Estimates from a network trained on simulations for known or invented materials:

Calculations on the (010) surface of K2Mo2O7 (P-1) (from the bulk band edges) with ML-DFT-HSE06 yield an ionisation energy of 7.41 eV.
With ML-HSE06 + spin-orbit coupling, we obtain for In0.3125Ga0.6875As0.25Sb0.75/Cd0.1875Mg0.8125S on InAs(001) (remark: this method failed a lab check) a CBM of Cd0.1875Mg0.8125S relative to In0.3125Ga0.6875As0.25Sb0.75 of 0.49 eV.
With ML-DD-r2SCANH with spin-orbit coupling, we obtain for OSW (P-3m1) an estimated band gap E_g of 1.76 eV.
Calculations on AlCsSe2 (I-42d) with ML-r2SCAN+rVV10 yield a ΔH_f of -1.36 eV atom⁻¹.
With ML-r2SCAN+rVV10 with HSE06 band edges, we obtain for cubic tantalum carbide (100) on top of rhombohedral lithium niobate (11-20) (remark: this method failed a lab check) a Φ_Bn of 0.70 eV.
With ML-r2SCAN+rVV10 with HSE06 band edges, we obtain for tetragonal TiAlN2 (001) [rock salt (100)] on top of cubic rubidium calcium fluoride (100) (remark: this method failed a lab check) a Φ_Bn of 0.56 eV.
Calculations on TiO2–GeO2–Ta2O5 glass (82.1 mol% TiO2, 12.6 mol% GeO2, 5.3 mol% Ta2O5) with ML-r2SCAN with HSE06's shift (remark: a learned potential made the glass; this method failed a lab check) yield an estimated band gap energy by the Tauc method of 4.10 eV.
Calculations on an amorphous SiO2–HfO2 dielectric stack incorporating a layer of Rb–Mg–O with cation fractions of 75% Rb and 25% Mg with ML-DFT-r2SCAN (remark: a learned potential made the glass; this method failed a lab check; the HfO2 is largely crystalline) yield a threshold voltage shift ΔV_th of -1.785 V.